Estimated by a model fitted to DFT

Q: What does estimated HSE06 give for interstitial nitrogen beside a strontium atom occupying a hafnium site in hafnon, HfSiO4 (remark: shallow levels aren't counted)?
A: The 0/-1 thermodynamic level (from VBM) is 2.76 eV.

Q: What does surrogate HSE06 give for a Ni atom at an interstitial site beside O replacing a C atom in diamond (C) (remark: shallow levels aren't counted)?
A: The transition level above valence band (+2/+1) is 0.22 eV.

Q: What does surrogate HSE06 give for the nearest-neighbour configuration of a vacant Ga site and the Nb_Ga substitutional defect in monoclinic Ga2O3 (remark: shallow levels aren't counted)?
A: The transition level above valence band (+2/+1) is 0.69 eV.

Q: What does ML-HSE06 give for a vacant Si site in the first coordination shell of Ge at a site normally held by Si in diamond cubic Si (space group Fd-3m) (remark: shallow levels aren't counted)?
A: The +1/0 ionization level above the VBM is 0.21 eV.

Q: What does surrogate HSE06 give for one Be atom in an interstitial position with Nb at a site normally held by Si as its nearest neighbour in α-quartz SiO2 (remark: shallow levels aren't counted)?
A: The transition level above valence band (+2/+1) is 2.69 eV.

Q: What does ML-HSE06 give for a nearest-neighbor pair of Na at an Al site and substitutional Mn on the Al sublattice in wurtzite AlN (remark: shallow levels aren't counted)?
A: The transition level above valence band (0/-1) is 1.71 eV.

Task: estimate the estimated HSE06 result for Ti on Si's site next to Zn on Si's site in β-Si3N4 (remark: shallow levels aren't counted).
Answer: transition level above valence band (-2/-3) 4.91 eV

Q: What does ML-predicted HSE06 give for As on Se's site next to W on Se's site in 2H-WSe2 (space group P63/mmc) (remark: shallow levels aren't counted)?
A: The transition level above valence band (0/-1) is 0.26 eV.